Estimates from a network trained on simulations for materials that may not exist (not simulated directly).

## YZn12 (space group I4/mmm), Y and Zn on each other's sites, charge: 0
ML-DFT (r2SCAN) results
energy cost of swapping two nearby atoms: 3.0 eV

## S6 Sn1 Te2 (space group No. 12), T = 300 K
ML-r²SCAN+rVV10 results
k_L (no isotope scattering): 3.0 W m⁻¹ K⁻¹